ML estimates for materials that may not exist (not calculations)

[ML-HSE06 with spin–orbit coupling] junction between gallium arsenide and AlGaP (Al content 25%), (001) orientation, at the in-plane lattice constant of GaAs (remark: this method failed a lab check): Ev(GaAs) - Ev(Al₀.₂₅Ga₀.₇₅P) = 0.44 eV
[ML-HSE06 with spin–orbit coupling] junction between gallium nitride and MgZnO (Mg content 18.75%), (0001) orientation, at the in-plane lattice constant of Al₀.₂₅Ga₀.₇₅N (remark: this method failed a lab check): Ev(GaN) - Ev(Mg₀.₁₈₇₅Zn₀.₈₁₂₅O) = 0.06 eV
[ML-HSE06 with spin–orbit coupling] Si0.8125Ge0.1875/Sn on Si(001) (remark: this method failed a lab check): Ev(Si₀.₈₁₂₅Ge₀.₁₈₇₅) - Ev(Sn) = -0.94 eV
[ML-HSE06 with spin–orbit coupling] GaAs0.6875P0.3125/ZnSe0.875Te0.125 on In0.375Al0.625P(001) (remark: this method failed a lab check): Ev(GaAs₀.₆₈₇₅P₀.₃₁₂₅) - Ev(ZnSe₀.₈₇₅Te₀.₁₂₅) = 0.50 eV